Estimates, from a fitted model

For each compound: ML-estimated index of refraction; ML-estimated average volume per atom [Å³]; ML-estimated rigidity modulus [gigapascals]; ML-estimated formation enthalpy [eV/atom]
Eu3P2S8: 2.28 23.9 19.5 -1.46
KBiSiO4: 1.86 15.58 31.1 -2.28
CaCl6SrYb: 1.65 27.4 14.9 -2.75
Rb2SnBr5.76I0.24: 1.84 34.7 6.4 -1.42
Li2GeW3O8: 2.36 10.62 73 -2.07
Zn0.0056Mg0.0504Hf0.056Al0.888N: 2.16 10.84 109 -1.62
Sm2Fe3Ge6P3O21: 1.82 13.23 44.0 -2.27
CsSrSbBrF5: 1.61 21.3 12.0 -2.88